Estimates for ideal, clean interfaces

[ML-estimated r2SCAN+rVV10] tetragonal YSi2(103)/rhombohedral TlBiTe2(0001) interface (remark: this method failed a lab check: work of separation): work of separation = 0.42 J/m²
[ML-estimated r2SCAN+rVV10] Cmcm Hf3AlN(001) on Pbca PdS2(001) (remark: this method failed a lab check: work of separation): work of separation = 2.54 J/m²
[ML-estimated r2SCAN+rVV10] cubic BP(110)/orthorhombic MoO3(100) interface: work of separation = 1.15 J/m²
[ML-estimated r2SCAN+rVV10] trigonal Ta2C(0001)/α2-Ti3Al(0001) interface: work of separation = 4.8 J/m²
[ML-estimated r2SCAN+rVV10] tetragonal HfH2(101)/zinc-blende ZnTe(110) interface (remark: this method failed a lab check: work of separation): work of separation = 0.88 J/m²
[ML-estimated r2SCAN+rVV10] Fm-3m TiN(100) on P213 PtAl(100): work of separation = 1.72 J/m²
[ML-estimated r2SCAN+rVV10] monoclinic Te2O5(100)/rhombohedral Sb2TeSe2(0001) interface: work of separation = 0.33 J/m²
[ML-estimated r2SCAN+rVV10] cubic BaNbO3(100)/tetragonal BaS3(100) interface (remark: this method failed a lab check: work of separation): work of separation = 1.53 J/m²
[ML-estimated r2SCAN+rVV10] cubic Pd3Sn(100)/hexagonal SrAs(10-10) interface (remark: this method failed a lab check: work of separation): work of separation = 2.31 J/m²
[ML-estimated r2SCAN+rVV10] R-3c LaAlO3(10-14) on Pnma LaGaO3(100): work of separation = 3.45 J/m²
[ML-estimated r2SCAN+rVV10] tetragonal Y2BiO2(001)/tetragonal Ba2ZnN2(110) interface (remark: this method failed a lab check: work of separation): work of separation = 1.44 J/m²
[ML-estimated r2SCAN+rVV10] Fm-3m TiC(100) on P4/mbm Hf3Ge2(110): work of separation = 3.03 J/m²
[ML-estimated r2SCAN+rVV10] Hf(0001)/B-ended TiB2(0001) (remark: this method has passed no lab check, and failed one on pairs that react): work of separation = 7.87 J/m²
[ML-estimated r2SCAN+rVV10] tetragonal GeO2(110)/monoclinic HgCdO2(11-1) interface: work of separation = 1.2 J/m²
[ML-estimated r2SCAN+rVV10] cubic ZrN(100)/cubic V3Si(110) interface: work of separation = 3.39 J/m²
[ML-estimated r2SCAN+rVV10] trigonal TiTe2(0001)/SnSe(111) [Cmcm] interface (remark: this method failed a lab check: work of separation): work of separation = 0.29 J/m²
[ML-estimated r2SCAN+rVV10] tetragonal Pd4S(001)/cubic Ir(111) interface: work of separation = 3.78 J/m²
[ML-estimated r2SCAN+rVV10] rhombohedral RbHoSe2(11-20)/trigonal Ac2O3(01-11) interface: work of separation = 1.16 J/m²
[ML-estimated r2SCAN+rVV10] cubic BP(111)B/antifluorite Na2O(111) interface: work of separation = 1.38 J/m²
[ML-estimated r2SCAN+rVV10] tetragonal Ba2HfS4(101)/tetragonal BaTiO3(100) interface: work of separation = 0.84 J/m²
[ML-estimated r2SCAN+rVV10] P63/mmc Pt2B(0001) on P63/mmc Mo2GaC(0001): work of separation = 5.5 J/m²
[ML-estimated r2SCAN+rVV10] Au(001)/YAlO3(010) (remark: this method failed a lab check: a work of adhesion's change between two substrates): work of separation = 1.57 J/m²
[ML-estimated r2SCAN+rVV10] rhombohedral Ti2O3(0001)/CsCl-type NdZn(111) interface: work of separation = 2.83 J/m²
[ML-estimated r2SCAN+rVV10] rhombohedral KYS2(10-11)/orthorhombic SrCaSi(001) interface: work of separation = 0.69 J/m²